Surrogate-model predictions

| compound | symmetry | case | method | remark | trap level E_t − E_v (+/0) [eV] |
|---|---|---|---|---|---|
| monoclinic hafnium(IV) oxide | P2₁/c | complex formed by a Nb-for-Hf substitution and interstitial F | ML-predicted hybrid DFT (HSE06) | shallow levels aren't counted | 0.9 |